{"formula": "CuPd2Sc3", "sg": "P4/mmm", "xc": "ML-DFT-r2SCAN", "B0 [GPa]": 112}
{"formula": "Ba2Bi2O2Se3(20-1) surface", "sg": "C2/m", "xc": "ML-DFT-r2SCAN", "ionization potential [eV]": 5.03}
{"formula": "Cs5Cd2HBr9", "sg": "Fmmm", "xc": "ML-r2SCAN+rVV10", "hole effective mass [m₀]": 5.4}
{"formula": "ordered Bi2Se1.5S1.5", "sg": "Pmc21", "xc": "ML-DFT-r2SCAN", "ε∞ (r2SCAN)": 13.4}
{"formula": "amorphous Zn64In28Zr8 oxide", "xc": "ML-DFT-r2SCAN", "remark": "a learned potential made the glass", "static relative permittivity": 15.0}
{"formula": "amorphous Ga0.8Al0.2O1.5/monolayer molybdenum ditelluride insulator-semiconductor interface", "xc": "ML-r2SCAN with hybrid band edges", "remark": "a learned potential made the glass; this method failed a lab check", "ΔEc (Ga0.8Al0.2O1.5 relative to MoTe2) [eV]": -0.13}
{"formula": "MgSc2S4", "sg": "Pnma", "case": "(101) surface", "xc": "ML-DFT-r2SCAN", "surface energy γ [J/m²]": 0.77}
{"formula": "glassy (Lu2O3)0.371(HfO2)0.571(Al2O3)0.057", "xc": "ML-r2SCAN+rVV10", "remark": "a learned potential made the glass", "E [GPa]": 133}
{"formula": "amorphous Ta73Lu27 oxide", "xc": "ML-r2SCAN with HSE06's shift", "remark": "a learned potential made the glass; this method failed a lab check", "predicted optical band gap Eg from the Tauc plot [eV]": 4.78}
{"formula": "amorphous hafnium oxide with a WCa metal gate", "xc": "ML-DFT-r2SCAN", "remark": "a learned potential made the glass; this method failed a lab check", "WF_eff [eV]": 3.27}
{"formula": "amorphous B77Ca23 oxide", "xc": "ML-r2SCAN+rVV10", "remark": "a learned potential made the glass", "energy of formation ΔEf [eV/atom]": -2.77}
{"formula": "AuMgSrZn2", "sg": "Imm2", "xc": "ML-DFT-r2SCAN", "formation energy [eV/atom]": -0.41}
{"formula": "Ga2RuZn(100) surface", "sg": "Fm-3m", "xc": "ML-DFT-r2SCAN", "workfunction [eV]": 4.20}
{"formula": "AgBaGe2Zn(114) surface", "sg": "I-4m2", "xc": "ML-DFT-r2SCAN", "workfunction [eV]": 3.51}
{"formula": "silicon/gallium arsenide heterostructure, (001) orientation, at the in-plane lattice constant of InAs0.875P0.125", "xc": "ML-HSE06+SOC", "remark": "this method failed a lab check", "valence band offset of Si with respect to GaAs [eV]": -0.05}
{"formula": "tungsten trioxide (001)–rhodium(111) interface", "xc": "ML-r2SCAN+rVV10", "remark": "this method failed a lab check", "interfacial work of separation [J/m²]": 0.83}
{"formula": "amorphous Si-Sr-Ti-O-N (cation ratio Si:Sr:Ti = 78:12:10, N/(N+O) = 0.07)", "xc": "ML-DFT-r2SCAN", "remark": "a learned potential made the glass", "per-atom formation energy [eV/atom]": -2.84}
{"formula": "Im-3m iron(100)/R3m germanium telluride (11-20) interface", "xc": "ML-r2SCAN+rVV10 with HSE06 band edges", "remark": "this method failed a lab check", "electron barrier height [eV]": 0.55}
{"formula": "glassy Si10As39Sb6Te45 (at.%)", "xc": "ML-r2SCAN+rVV10", "remark": "a learned potential made the glass", "E [GPa]": 20.5}
{"formula": "CdSe0.125Te0.875/Hg0.5Mg0.5Se0.125Te0.875 on CdTe(110)", "xc": "ML-HSE06+SOC", "remark": "this method failed a lab check", "valence band offset of CdSe0.125Te0.875 with respect to Hg0.5Mg0.5Se0.125Te0.875 [eV]": 0.05}
{"formula": "Si0.46875Ge0.53125/Al0.0625Ga0.9375As0.6875P0.125Sb0.1875 on Si(001)", "xc": "ML-HSE06+SOC", "remark": "this method failed a lab check", "conduction band offset of Al0.0625Ga0.9375As0.6875P0.125Sb0.1875 with respect to Si0.46875Ge0.53125 [eV]": 0.20}
{"formula": "amorphous Mg64Si24Al7Ti5 oxide", "xc": "ML-DFT-r2SCAN", "remark": "a learned potential made the glass", "per-atom formation energy [eV/atom]": -2.94}
{"formula": "Al4S7Sn(10-1) surface", "sg": "Pc", "xc": "ML-RPBE", "RPBE adsorption energy of H [eV]": 0.88}
{"formula": "Pt6Sn5", "sg": "C2/c", "xc": "ML-DFT-PBEsol", "G [GPa]": 48.8}